Q: What does ML-r²SCAN give for rhombohedral Lu2(CN2)3 (space group R-3c)?
A: The compressional wave velocity is 5.07 km s⁻¹.